crystal; space group; case; method; remark; result
Y₃SnSe₂; C2/m; -; ML-r2SCAN; -; plasma frequency 3.6 eV
ZnCd7Hg8Te8Se8; P-4m2; -; ML-PBEsol + spin-orbit coupling; -; resistivity at 300 K 58 μΩ cm
YNiRh2B; P4/mmm; -; ML-r2SCAN; -; shear modulus 80 GPa
Mg3Pd4Al; I4/mmm; -; ML-r2SCAN; -; shear modulus 35 GPa
TiZr2N4; I-42d; (101) surface; ML-r2SCAN; -; surface energy 1.8 J/m²
amorphous As60Y31Mg9 oxynitride with 17% N; -; -; ML-HSE06; a learned potential made the glass; predicted gap with tail states 3.9 eV
calcium; I4₁/amd; dilute Ga impurity; ML-r2SCAN; -; heat of solution from its element -0.5 eV
TiAl(101) coating on ZnGa₂O₄(001); -; -; ML-r2SCAN+rVV10 with HSE06 band edges; -; electron barrier 0.3 eV